1. Zn3Pd2Pt (space group P21/m): ML-DFT (r2SCAN) plasma frequency 6.10 eV
2. LiInTePd4Au (space group P4/mmm): ML-DFT (r2SCAN) plasma frequency 4.92 eV
3. V12Fe3Pt (space group Pmmm): ML-DFT (r2SCAN) plasma frequency 2.93 eV
4. Ta4Nb5Pd (space group P4/mmm): ML-DFT (r2SCAN) plasma frequency 5.76 eV
5. YRu2Zn10 (space group Fmmm): ML-DFT (r2SCAN) plasma frequency 3.88 eV
6. ordered Sn1.5Ge3.5Co (space group Cmmm): ML-DFT (r2SCAN) plasma frequency 4.03 eV
7. NbMoCo6 (space group Pmma): ML-DFT (r2SCAN) plasma frequency 2.91 eV
8. Ti2FeP (space group Pnma): ML-DFT (r2SCAN) plasma frequency 1.94 eV
9. Sc3TiCN3 (space group I-42m): ML-r²SCAN, from the Fermi surface average Drude plasma frequency 1.62 eV
10. MgHfZr4N6 (space group C2/m): ML-DFT (r2SCAN) plasma frequency 5.72 eV
11. Ta3Nb7Zn13In15 (space group P4/mmm): ML-DFT (r2SCAN) plasma frequency 2.89 eV
12. Nb5Bi (space group C2/m): ML-DFT (r2SCAN) plasma frequency 3.61 eV